Surrogate-model predictions

3C-SiC, P_Si-Co_i complex; surrogate HSE06; fixed-charge binding energy for P_Si(+1) + Co_i(+1) + e⁻ → P_Si–Co_i(+1): -0.45 eV
ZB InP, La on In's site next to Si on In's site; ML-HSE06; reaction energy gain for La_In(0) + Si_In(+1) → La_In–Si_In(+1): 0.15 eV